Learned estimates of DFT results for possibly hypothetical materials (not simulated directly)

- Au3Cu/AlN(10-10) contact: ML-r2SCAN with HSE06 band edges (remark: this method failed a lab check) barrier height Φ_Bn 3.20 eV
- a-Si0.65P0.23Sr0.12O1.995: ML-r2SCAN+rVV10 (remark: a learned potential made the glass) formation energy per atom (E_form) -2.86 eV atom⁻¹
- Ca2AgPt3 in Cm, #8, neutral V_Pt defect, Pt-rich: ML-r2SCAN+rVV10 formation enthalpy 1.63 eV
- Mg4Ga4Ag5Sn4Pt5 in I-4, #82: ML-r²SCAN predicted VBM–CBM gap 0.00 eV
- In0.8125Ga0.1875As0.4375P0.5625–InxGa1−xP (x = 0.125) heterointerface on a (110) InP substrate: ML-HSE06 with spin–orbit coupling (remark: this method failed a lab check) conduction-band offset (second layer minus the first layer) 0.13 eV
- K2ZnSbH in P21/m: ML-HSE06 electronic contribution to the dielectric constant 5.38
- Sr3Mg2MnWN6 in P-1, #2: ML-r²SCAN predicted VBM–CBM gap 1.25 eV
- H9C5O4 in P-42m: ML-r2SCAN+rVV10 (remark: without LO-TO splitting) maximum zone-center phonon frequency (no LO-TO splitting) 3255 cm-1
- hexagonal GaN(10-10) with a ZrAl3(001) overlayer: ML-r2SCAN+rVV10 with HSE06 band edges (remark: this method failed a lab check) barrier height Φ_Bn 0.94 eV
- Ta(110) on a Sr-terminated SrHfO3(101) (orthorhombic perovskite structure) substrate: ML-r2SCAN+rVV10 with HSE06 band edges barrier height Φ_Bn 1.24 eV
- MgSnAs2 in I-42d, #122, Al_Mg defect: ML-r2SCAN+rVV10 with HSE06 band edges (remark: further charges may be stable) donor level (+/0) above E_v 1.28 eV
- CdS1−xSex (x = 0.6875)–AlxGa1−xSb (x = 0.9375) heterointerface on a (001) GaSb substrate: ML-HSE06 with spin–orbit coupling (remark: this method failed a lab check) valence-band offset (first layer minus the second layer) -1.28 eV
- BaCa4In4Ag3 in C2/c, #15: ML-r²SCAN predicted VBM–CBM gap 0.00 eV
- SmCuS2(010) surface in P21/c, #14, from the bulk band edges: ML-HSE06 (remark: 4f levels left out) ionisation energy 4.97 eV
- zinc silicon diarsenide in I-42d, #122, N_As defect, at the defect's most favorable μ limit: ML-r2SCAN with HSE06 band edges (remark: further charges may be stable) formation energy with the Fermi level at midgap 2.14 eV
- Rh2Au13 in P-1, #2: ML-r²SCAN Drude plasma frequency 4.64 eV